- HgSrSeS in R3m, V_S defect, growth conditions most conducive to defect formation: ML-r2SCAN+rVV10 with HSE06 band edges (remark: further charges may be stable) formation energy for E_F in the middle of the band gap 1.31 eV